Surrogate-model predictions for materials that may not exist (not calculations).

With ML-r2SCAN, we obtain for TiFe deposited on boron arsenide (001) an energy per unit interface area of 1.02 J/m2.